Machine-learning estimates for known or invented materials (not calculations):

When RbBe2P3O10 in C2/c, #15 is calculated with ML-r²SCAN, the electron band mass is 0.54 m₀. We ran ML-r²SCAN on Mg2In2Se4S in P-3m1, #164 and found that its electron band mass is 0.175 m₀. We ran ML-r2SCAN with HSE06 band edges on Sm on Al's site in CdAl4As4Se in R3m (in the growth that favours it most) (remark: further charges may be stable) and found that its formation energy for EF in the middle of the band gap is 1.87 eV. We ran ML-r2SCAN+rVV10 on a (01-1)-oriented RbBiTeS surface in P1, #1 and found that its E_surf is 0.29 J/m^2.